Estimates, from a fitted model

# ML-estimated volume per atom [Å³]
K2CsH6N3 is 14.72
Nd2MgPtO6 is 12.14
SrAl2Ru3N4S4 is 14.90
La3Fe4Hg4 is 21.7
Sr3Dy6H4Pd3O20 is 12.12
Ag2SnAs2O7 is 13.76
Ho3Ni3SbGe2O14 is 11.69
Al12Mo9Ru is 14.97
Ca0.94Sr0.06TeCO5 is 13.63
K2Ca2Re3Se5N2 is 23.8
Sb7H2S6 is 24.0
S3YP3O12 is 14.39
Ni2VFeO6 is 10.45
Na2YCO3F3 is 12.67
BiOBr0.18I0.82 is 23.8
Sr2Ho2SiS7 is 23.1
Li3La2Ga3O9 is 11.48
La1.41Y0.59Zr2O7 is 13.92
CaZnO2 is 12.37
Zn10V6SO24 is 12.54
Sb2OsH2F14 is 14.03
I3O is 33.9
Ba2CuN15 is 15.31
Ca2Mn3S6O18 is 13.38
CsAlSe2O6 is 16.03
Ca2NdCo3O7 is 11.86
YAg5In is 19.34
V2H15C6N3O is 8.91
Al4Sn4H4O9 is 13.78
TeInAg2 is 22.5
Li3InP2O8 (P2_1/c) is 10.85
Y3Ni0.5Sn0.2Si0.8S7 (P6_3) is 20.5